Values estimated by a neural network for possibly hypothetical materials

Calculations on W2SiO6 [Cm] with ML-r²SCAN yield an ε(0) of 13.6.

With ML-r2SCAN+rVV10, we obtain for Ga₃SbAs₂ [C222₁] an electron band mass of 0.062 m0.

Calculations on a (110)-oriented surface of Ga₂In₂Li₃Ba₃Ge₅ [Cmc2₁] with ML-r²SCAN yield a surface energy σ of 0.62 J/m².

Calculations on an amorphous SiO₂/HfO₂ gate stack with 10.9×10¹⁴ cations/cm² in its BeO_x dipole layer with ML-r²SCAN (remark: a learned potential made the glass; this method failed a lab check; the HfO2 is largely crystalline) yield a Vt shift of 0.054 V.